crystal	theory	remark	electron barrier [eV]
amorphous Co0.9P0.1O1.6 deposited on gallium nitride	ML-r2SCAN with hybrid band edges	a learned potential made the glass; this method failed a lab check	1.11
amorphous Hf0.5Zr0.5O1.71N0.19 deposited on gallium nitride	ML-r2SCAN with hybrid band edges	a learned potential made the glass; this method failed a lab check	1.26
amorphous Ba0.5Zr0.5O1.29N0.14 deposited on gallium nitride	ML-r2SCAN with hybrid band edges	a learned potential made the glass; this method failed a lab check	1.53
amorphous Y0.7Sc0.3O0.91N0.39 deposited on gallium nitride	ML-r2SCAN with hybrid band edges	a learned potential made the glass; this method failed a lab check	0.94
amorphous Ta0.6La0.4O2.1 deposited on SiGe3	ML-r2SCAN with hybrid band edges	a learned potential made the glass; this method failed a lab check	1.99
amorphous Sc0.5P0.5O1.45N0.36 deposited on InGaAs2	ML-r2SCAN with hybrid band edges	a learned potential made the glass; this method failed a lab check	3.60
amorphous Si0.8Nb0.2O2.1 deposited on 4H-SiC	ML-r2SCAN with hybrid band edges	a learned potential made the glass; this method failed a lab check	1.39
amorphous Fe0.6Ta0.4O1.9 deposited on 4H-SiC	ML-r2SCAN with hybrid band edges	a learned potential made the glass; this method failed a lab check	0.27
amorphous Hf0.7Al0.3O1.35N0.34 deposited on ML tungsten diselenide	ML-r2SCAN with hybrid band edges	a learned potential made the glass; this method failed a lab check	1.36
amorphous Ho0.6Dy0.4O1.5 deposited on gallium nitride	ML-r2SCAN with hybrid band edges	a learned potential made the glass; this method failed a lab check; 4f levels left out	1.26
amorphous Zr0.8Hf0.2O1.45N0.36 deposited on gallium nitride	ML-r2SCAN with hybrid band edges	a learned potential made the glass; this method failed a lab check	0.87
amorphous Ti0.9Lu0.1O1.95 deposited on 4H-SiC	ML-r2SCAN with hybrid band edges	a learned potential made the glass; this method failed a lab check	-0.43
amorphous Hf0.8Zr0.2O2 deposited on 4H-SiC	ML-r2SCAN with hybrid band edges	a learned potential made the glass; this method failed a lab check	0.76
amorphous Ca0.6Hf0.4O1.4 deposited on gallium nitride	ML-r2SCAN with hybrid band edges	a learned potential made the glass; this method failed a lab check	1.63
amorphous SrTiO3 on GaN	ML-r2SCAN with hybrid band edges	a learned potential made the glass; this method failed a lab check	1.69